Estimates, from a fitted model

# ML-estimated characteristic Debye temperature [K]; ML-estimated bulk modulus K [gigapascals]; ML-estimated highest zone-centre phonon frequency [cm⁻¹]; ML-estimated room-temperature thermal conductivity [W m⁻¹ K⁻¹]
barium europium titanium oxide Ba<sub>0.34</sub>Eu<sub>0.66</sub>TiO<sub>3</sub> is 492 161 671 2.49
rubidium barium silver selenide Rb<sub>6</sub>Ba<sub>4</sub>Ag<sub>12</sub>Se<sub>13</sub> is 174 31.8 184 0.445
niobium rhodium antimonide NbRhSb is 253 157 231 5.9
Ca2Si3Co is 435 71 423 15.0
Nd-Tl compound Nd<sub>5</sub>Tl<sub>3</sub> is 158 49.2 129 2.69
Ti-Ni-Sn compound Ti<sub>0.9</sub>Ni<sub>2</sub>Sn<sub>2.1</sub> is 317 129 297 10.8
Gd-Re-Pd compound GdRe<sub>2</sub>Pd<sub>20</sub> is 273 193 239 23.9
PrBGeRh is 336 130 592 12.2
hafnium gallium silicide HfGaSi is 365 120 372 16.6
monoclinic bismuth magnesium telluride Bi<sub>4</sub>MgTe<sub>7</sub> (Cm) is 162 38.0 175 0.82
orthorhombic CoO<sub>7</sub>Te<sub>3</sub> (Pbca) is 276 44.0 787 1.80
Ag3Cd2Al3Se8 is 198 53 382 0.65
LuMn<sub>2</sub>B<sub>2</sub>C is 500 168 882 12.2
NbCd7 is 219 75 191 30.9
Yb-Cu-Ga compound YbCu<sub>2.94</sub>Ga<sub>9.06</sub> is 315 88 256 32.4
barium scandium iridium oxide Ba<sub>2</sub>ScIrO<sub>6</sub> is 437 166 758 4.10
holmium iron cobalt oxide Ho<sub>2</sub>FeCoO<sub>6</sub> is 447 182 670 3.26
cobalt carbide Co<sub>7</sub>C<sub>3</sub> is 476 239 694 8.7
Fe-Hf-Nb compound Fe<sub>2</sub>Hf<sub>0.6</sub>Nb<sub>0.4</sub> is 400 190 348 13.0
Pb-Bi-Pd compound Pb<sub>1.49</sub>Bi<sub>0.51</sub>Pd is 157 72 147 17.6
YBiS<sub>2</sub>O is 238 71 489 1.95
ytterbium lead selenide YbPbSe is 159 48.2 147 5.7
Y-Pd compound Y<sub>3</sub>Pd<sub>7</sub> is 278 126 212 38.5
Mn7Nb3 is 415 166 333 6.3
monoclinic manganese bismuth selenide MnBi<sub>4</sub>Se<sub>7</sub> (C2/m) is 165 38.1 185 0.91
cesium platinum germanide CsPt<sub>4</sub>Ge<sub>12</sub> is 232 102 256 7.7
Nb<sub>2</sub>H<sub>3</sub>SN<sub>7</sub> is 336 30.3 3073 3.27
Pt-Rh compound Pt<sub>0.14</sub>Rh<sub>0.86</sub> is 430 267 238 120
titanium ruthenium oxide Ti<sub>4</sub>Ru<sub>2</sub>O is 396 230 505 5.1
Zr<sub>5</sub>Ge<sub>2.4</sub>Ru<sub>0.6</sub> is 315 124 281 6.9
Sm5In4Bi5 is 171 56 146 8.6
Cr<sub>3</sub>Cu<sub>2</sub>H<sub>10</sub>C<sub>2</sub>O<sub>20</sub> is 346 29.1 2925 1.79